# Properties predicted by machine learning for known or invented materials

Formula; Space group; Functional; Speed of longitudinal sound waves [km/s]
orthorhombic Cs2Se3; No. 36; ML-r²SCAN+rVV10; 2.4